{"compound": "a-SiMgON (28.2 at.% Si, 10.4 at.% Mg, 50.3 at.% O and 11 at.% N)", "method": "an ML model of a learned potential", "dens. [g cm⁻³]": 2.57}
{"compound": "amorphous As93Sr7 oxynitride with 10% N", "method": "an ML model of a learned potential", "dens. [g cm⁻³]": 3.83}
{"compound": "amorphous Sb79La15Ti6 oxynitride with 19% N", "method": "an ML model of a learned potential", "dens. [g cm⁻³]": 5.23}
{"compound": "amorphous silicon tantalum scandium oxide (Si₀.₄₂Ta₀.₃₄Sc₀.₂₄O₂.₀₅)", "method": "an ML model of a learned potential", "dens. [g cm⁻³]": 4.40}
{"compound": "amorphous 59.8La2O3·12.5Al2O3·21.4SiO2·6.2Y2O3", "method": "an ML model of a learned potential", "dens. [g cm⁻³]": 5.37}
{"compound": "amorphous As68Y23Al9 oxynitride with 34% N", "method": "an ML model of a learned potential", "dens. [g cm⁻³]": 4.45}
{"compound": "a-Ga-Se-S-Sb (38 at.% Se, 14 at.% S and 6 at.% Sb, balance Ga)", "method": "an ML model of a learned potential", "dens. [g cm⁻³]": 4.47}
{"compound": "amorphous Ge22Si22As13S37Se6", "method": "an ML model of a learned potential", "dens. [g cm⁻³]": 2.90}
{"compound": "a-S-Si (44 at.% Si, balance S)", "method": "an ML model of a learned potential", "dens. [g cm⁻³]": 1.82}
{"compound": "amorphous Al49Y28Se23 oxide", "method": "an ML model of a learned potential", "dens. [g cm⁻³]": 3.91}
{"compound": "amorphous Y67Ti28Si5 oxide", "method": "an ML model of a learned potential", "dens. [g cm⁻³]": 4.78}
{"compound": "a-Se-S-As (28 at.% S and 11 at.% As, balance Se)", "method": "an ML model of a learned potential", "dens. [g cm⁻³]": 3.54}
{"compound": "a-SiAlTaON (26.9 at.% Si, 7.1 at.% Al, 3.4 at.% Ta, 41.9 at.% O and 20.7 at.% N)", "method": "an ML model of a learned potential", "dens. [g cm⁻³]": 3.22}
{"compound": "a-Se-Sb-Si (14 at.% Sb and 5 at.% Si, balance Se)", "method": "an ML model of a learned potential", "dens. [g cm⁻³]": 4.41}
{"compound": "a-Al-La-O (cation ratio Al:La = 72:28)", "method": "an ML model of a learned potential", "dens. [g cm⁻³]": 4.10}
{"compound": "amorphous aluminum titanium tantalum oxide (Al₀.₅₅Ti₀.₂₄Ta₀.₂₁O₁.₈₃)", "method": "an ML model of a learned potential", "dens. [g cm⁻³]": 4.51}
{"compound": "amorphous Ga13Si11As6Se70", "method": "an ML model of a learned potential", "dens. [g cm⁻³]": 3.93}
{"compound": "amorphous Sb46Y46Ti8 oxynitride with 14% N", "method": "an ML model of a learned potential", "dens. [g cm⁻³]": 5.06}
{"compound": "a-LaSiON (27.6 at.% La, 13 at.% Si, 43.4 at.% O and 16 at.% N)", "method": "an ML model of a learned potential", "dens. [g cm⁻³]": 5.40}
{"compound": "amorphous germanium magnesium aluminum oxide (Ge₀.₄₂Mg₀.₃Al₀.₂₈O₁.₅₆)", "method": "an ML model of a learned potential", "dens. [g cm⁻³]": 3.32}
{"compound": "amorphous Ta71Se29 oxynitride with 12% N", "method": "an ML model of a learned potential", "dens. [g cm⁻³]": 5.85}
{"compound": "amorphous La46Si36Al11Ta7 oxide", "method": "an ML model of a learned potential", "dens. [g cm⁻³]": 4.88}
{"compound": "a-SiSrScON (28.1 at.% Si, 5.2 at.% Sr, 3.7 at.% Sc, 55.5 at.% O and 7.6 at.% N)", "method": "an ML model of a learned potential", "dens. [g cm⁻³]": 2.81}
{"compound": "a-Te-As-Si (20 at.% As and 17 at.% Si, balance Te)", "method": "an ML model of a learned potential", "dens. [g cm⁻³]": 4.83}